Learned estimates of DFT results for real and hypothetical materials (not simulated directly)

With ML-DFT-r2SCAN, we obtain for the (001) facet of Hg-Ga compound HgGa4 in Pmmn a surface energy of 0.30 J/m2. Calculations on the bismuth indium sulfide Bi3InS6 in R-3 with ML-HSEsol yield a predicted band gap of 1.82 eV.